Estimates, from a fitted model

For each compound: ML-estimated energy gap [eV]; ML-estimated formation enthalpy [eV/atom]; ML-estimated room-temperature thermal conductivity [W/(cm K)]
K3AsMo3O13 is 3.4 -2.04 0.0152
KY(SO3)2 is 5.8 -2.28 0.0201
Mg0.97Ca0.03MoO4 is 4.9 -2.43 0.0262
Na0.2Sr0.6La0.08TiBi0.12O3 is 3.3 -3.22 0.0195
Zn2H8S3Cl2O12 is 6.8 -1.31 0.0123
Al2Ag2Bi2S3I8 is 1.7 -0.57 0.00321
Ge0.85Si0.15O2 is 5.3 -2.13 0.064
Cd0.98Sr0.02O (cadmium strontium oxide) is 2.6 -1.36 0.060